Properties predicted by machine learning for known or invented materials (not simulated directly).

Q: What does ML-r2SCAN + SOC give for C20H10Sb4O2 (space group No. 2)?
A: The valence spin splitting is 0.00 meV.